Source of all values: a machine-learned model estimating the named method's output, not calculations or measurements. Some random noise has been added.

Using ML-predicted HSE06, we find that the pair binding strength (energy by which the neutral pair lies below its separate neutral constituents) for SiGe (F-43m) containing one S atom in an interstitial position and the O interstitial as nearest neighbours is 0.99 eV.
Result for a complex of Ni on the Ga sublattice and Te substituting for P at nearest-neighbour separation in GaP, ML-predicted HSE06 level, binding energy (separated minus paired, all defects neutral): about 0.8 eV.
Our ML-predicted r2SCAN estimate of the interface segregation energy (referenced to the dopant inside the semiconductor, negative if the best interface site attracts it) for the O interstitial placed at the Zr5Ge3-on-Si(111) interface (remark: an idealized interface) is -1.81 eV.
The short answer is that the ML-predicted r2SCAN film-substrate work of separation (including relaxation, with the impurity remaining on the surface where it is more stable) for the Al(001)/rock salt-type NaF(110) stack with a sheet density of 5.6e14 O atoms per cm² between the layers (remark: not checked against measurements) is 1.29 J/m2.
The ML-predicted r2SCAN segregation energy (energy change on moving the dopant from inside the semiconductor to its most stable interface site) for S at a site normally held by Si in the interfacial region of amorphous Sc0.9Hf0.1O1.55/Si(001) (remark: an idealized interface; a learned potential made the glass) is about -1.7 eV.
Q: What is the ML-predicted HSE06 binding energy for interstitial Pd and Mn at an interstitial site side by side in InGaAs2 (P-4m2) (remark: all defects neutral)? A: 1.4 eV.
Result for one Be atom in place of a host Cd atom paired with a single Cd vacancy at nearest-neighbour distance in CdTe (F-43m) (remark: all defects neutral), ML-predicted HSE06 level, pairwise binding energy: 0.1 eV.
For an extra vanadium atom between lattice sites at the interface between RhGe and SiGe(110) (remark: an idealized interface), the ML-predicted r2SCAN interfacial dopant segregation energy is -1.91 eV.
Turning to the N_Si substitutional defect at the junction of Ti3Ir and Si(110) (remark: an idealized interface), the ML-predicted r2SCAN segregation energy (dopant energy at the best interface site minus that inside the semiconductor) amounts to -1.58 eV.
We consider a film of Nb(110) on YB-ended aluminium diboride-type YB2(11-21) with an amount of Mn equivalent to 1.08 ML at the interface (remark: this method has passed no lab check, and failed one on pairs that react), for which the ML-predicted r2SCAN+rVV10 film-substrate work of separation (including relaxation, with the impurity remaining on the surface where it is more stable) is 5.3 J/m2.
Our ML-predicted r2SCAN estimate of the work of separation for TiSi-ended Mn5Si3-type Ti5Si3(10-11) coated with Cr(110), with 9.8 atoms/nm² of Cl at the boundary (remark: not checked against measurements) is about 0.82 J/m2.
